Machine-learning estimates, not calculations

Q: What does ML-predicted DFT-HSE06 give for the vacancy-Mo pair (V$_{B}$–Mo$_{B}$) in hexagonal BN?
A: The binding energy (positive if they attract) (Mo_B(+2) + v_B(0) → Mo_B–v_B(+2)) is 3.27 eV.

Q: What does ML-DFT-HSE06 give for a vanadium interstitial defect paired with substitutional Ag in diamond cubic Si [Fd$\bar{3}$m, no. 227]?
A: The binding energy (positive if they attract) (Fermi level at mid-gap) is 1.63 eV.

Task: estimate the ML-DFT-HSE06 result for the P-As pair (P$_{Si}$–As$_{Hf}$) in zircon-type HfSiO$_4$.
Answer: binding energy (positive if they attract) (As_Hf(+1) + P_Si(+1) → As_Hf–P_Si(+2)) -0.1 eV

Task: estimate the ML-estimated DFT-HSE06 result for the Na-Na pair (Na$_{i}$–Na$_{i}$) in low quartz (SiO$_2$).
Answer: binding energy (positive if they attract) (Na_i(+1) + Na_i(+1) → Na_i–Na_i(+2)) -1.08 eV

Q: What does ML-predicted DFT-HSE06 give for the Ni-B pair (Ni$_{i}$–B$_{Ga}$) in beta-Ga$_2$O$_3$?
A: The binding energy (positive if they attract) (between neutral defects) is 0.71 eV.

Task: estimate the estimated DFT-HSE06 result for the H-Se pair (H$_{i}$–Se$_{Te}$) in zinc blende CdTe [F$\bar{4}$3m, no. 216].
Answer: binding energy (positive if they attract) (Se_Te(0) + H_i(+1) → Se_Te–H_i(+1)) 0.38 eV

Q: What does ML-DFT-HSE06 give for the Mn-Cd pair (Mn$_{La}$–Cd$_{Al}$) in rhombohedral AlLaO$_3$ [R$\bar{3}$c, no. 167]?
A: The binding energy (positive if they attract) (Fermi level at the conduction band's bottom) is 0.03 eV.

Task: estimate the ML-estimated DFT-HSE06 result for the Re-Nb pair (Re$_{In}$–Nb$_{In}$) in bixbyite In$_2$O$_3$.
Answer: binding energy (positive if they attract) (Nb_In(+2) + Re_In(+2) → Nb_In–Re_In(+4)) -1.19 eV

Task: estimate the ML-predicted DFT-HSE06 result for the Na-Be pair (Na$_{i}$–Be$_{i}$) in monoclinic HfO$_2$ [P2$_1$/c, no. 14].
Answer: binding energy (positive if they attract) (Be_i(+2) + Na_i(+1) → Be_i–Na_i(+3)) -0.26 eV

Task: estimate the surrogate DFT-HSE06 result for La on Mo's site next to Zr on Mo's site in 2H-MoS2 [P63/mmc].
Answer: binding energy (positive if they attract) (between neutral defects) 1.27 eV

Q: What does estimated DFT-HSE06 give for Zr on In's site next to interstitial C in zinc-blende InP [F-43m]?
A: The binding energy (positive if they attract) (Fermi level at the conduction band's bottom) is 0.84 eV.

Q: What does ML-predicted DFT-HSE06 give for the Sn-Be pair (Sn$_{Ca}$–Be$_{Ca}$) in fluorite CaF$_2$?
A: The binding energy (positive if they attract) (between neutral defects) is 0.78 eV.

Task: estimate the ML-predicted DFT-HSE06 result for the Al-Be pair (Al$_{i}$–Be$_{Al}$) in wurtzite AlN [P6$_3$mc, no. 186].
Answer: binding energy (positive if they attract) (Be_Al(-1) + Al_i(+3) → Be_Al–Al_i(+2)) 3.8 eV

Task: estimate the ML-DFT-HSE06 result for the Ni-C pair (Ni$_{i}$–C$_{O}$) in C-type Sc$_2$O$_3$.
Answer: binding energy (positive if they attract) (C_O(+1) + Ni_i(+1) → C_O–Ni_i(+2)) 1.24 eV

Task: estimate the surrogate DFT-HSE06 result for the Nb-Na pair (Nb$_{Ge}$–Na$_{Ge}$) in rutile GeO$_2$.
Answer: binding energy (positive if they attract) (Na_Ge(-3) + Nb_Ge(+1) → Na_Ge–Nb_Ge(-2)) 1.55 eV

Q: What does surrogate DFT-HSE06 give for the La-K pair (La$_{Al}$–K$_{Al}$) in sapphire (Al$_2$O$_3$)?
A: The binding energy (positive if they attract) (K_Al(0) + La_Al(+1) → K_Al–La_Al(+1)) is 1.16 eV.